Estimated by a model fitted to DFT

Calculations on L12 VRh3(110) with a TaN(10-10) [P-6m2] overlayer with ML-estimated r2SCAN+rVV10 yield an ideal work of separation (W_sep) of 2.96 J/m^2.

Calculations on rhombohedral PtTe(0001) with a B2 ErMg(100) overlayer with ML-estimated r2SCAN+rVV10 yield an ideal work of separation (W_sep) of 2.68 J/m^2.

Calculations on Pm-3m YZn(100) on Fm-3m Cu(111) with ML-estimated r2SCAN+rVV10 yield an ideal work of separation (W_sep) of 2.98 J/m^2.

With ML-estimated r2SCAN+rVV10, we obtain for cubic Laves phase PrPt2(100) with a hexagonal NiSb(10-11) overlayer an ideal work of separation (W_sep) of 2.8 J/m^2.

Calculations on tetragonal CuGaS2(101) with a fcc Th(100) overlayer with ML-estimated r2SCAN+rVV10 (remark: this method failed a lab check: work of separation) yield an ideal work of separation (W_sep) of 2.16 J/m^2.

With ML-estimated r2SCAN+rVV10, we obtain for orthorhombic RuSb2(101) with a tetragonal TiAl(101) overlayer (remark: this method failed a lab check: work of separation) an ideal work of separation (W_sep) of 2.73 J/m^2.

With ML-estimated r2SCAN+rVV10, we obtain for tetragonal PtS(110) with a marcasite-type CuSe2(010) overlayer (remark: this method failed a lab check: work of separation) an ideal work of separation (W_sep) of 1.16 J/m^2.

Calculations on A15 Nb3Au(100) with a hexagonal Ta2GaC(0001) overlayer with ML-estimated r2SCAN+rVV10 yield an ideal work of separation (W_sep) of 4.99 J/m^2.

Calculations on monoclinic TaON(100) with a γ′-Cu3Al(001) overlayer with ML-estimated r2SCAN+rVV10 (remark: this method failed a lab check: work of separation) yield an ideal work of separation (W_sep) of 1.4 J/m^2.

Calculations on the Rh(001)/VB(111) interface with ML-estimated r2SCAN+rVV10 (remark: this method has passed no lab check, and failed one on pairs that react) yield a separation work of 5.86 J/m^2.

With ML-estimated r2SCAN+rVV10, we obtain for the Au(111)/HfGeO4(112) interface (remark: this method failed a lab check: a work of adhesion's change between two substrates) a separation work of 0.88 J/m^2.

With ML-estimated r2SCAN+rVV10, we obtain for rhombohedral Sb2Te3(0001) with a cubic MgPd(110) overlayer (remark: this method failed a lab check: work of separation) an ideal work of separation (W_sep) of 0.98 J/m^2.

Calculations on orthorhombic AlGaN2(100) [wurtzite (11-20)] with a tetragonal RbAgO(110) overlayer with ML-estimated r2SCAN+rVV10 yield an ideal work of separation (W_sep) of 0.64 J/m^2.

With ML-estimated r2SCAN+rVV10, we obtain for P41212 TeO2(110) on Fm-3m HgF2(111) an ideal work of separation (W_sep) of 0.71 J/m^2.

With ML-estimated r2SCAN+rVV10, we obtain for cubic LaZn(100) with a hexagonal AuSn(10-10) overlayer an ideal work of separation (W_sep) of 2.39 J/m^2.

Calculations on C15 ScNi2(100) with a bcc Li(100) overlayer with ML-estimated r2SCAN+rVV10 yield an ideal work of separation (W_sep) of 2.21 J/m^2.

Calculations on hexagonal Zr(10-11) with a marcasite-type CuSe2(010) overlayer with ML-estimated r2SCAN+rVV10 yield an ideal work of separation (W_sep) of 4.15 J/m^2.

With ML-estimated r2SCAN+rVV10, we obtain for cubic AlAs(110) with an orthorhombic CsPbBr3(010) overlayer an ideal work of separation (W_sep) of 0.55 J/m^2.

With ML-estimated r2SCAN+rVV10, we obtain for tetragonal Sr4As2O(001) with a hexagonal Sm(0001) overlayer (remark: this method failed a lab check: work of separation) an ideal work of separation (W_sep) of 1 J/m^2.

Calculations on P-3m1 Co2AlSi2(0001) on R-3m TlSbTe2(0001) with ML-estimated r2SCAN+rVV10 (remark: this method failed a lab check: work of separation) yield an ideal work of separation (W_sep) of 0.47 J/m^2.

Calculations on rhombohedral Bi(0001) with a hexagonal Ta2GaC(0001) overlayer with ML-estimated r2SCAN+rVV10 yield an ideal work of separation (W_sep) of 1.58 J/m^2.

Calculations on β-Mo2N(001) with an orthorhombic NiGe(001) overlayer with ML-estimated r2SCAN+rVV10 yield an ideal work of separation (W_sep) of 2.91 J/m^2.

With ML-estimated r2SCAN+rVV10, we obtain for orthorhombic CuSbS2(001) with an orthorhombic TiGe2(111) overlayer (remark: this method failed a lab check: work of separation) an ideal work of separation (W_sep) of 0.65 J/m^2.

Calculations on tetragonal TiAlN2(001) [rock salt (100)] with a cubic LaSn3(100) overlayer with ML-estimated r2SCAN+rVV10 yield an ideal work of separation (W_sep) of 1.56 J/m^2.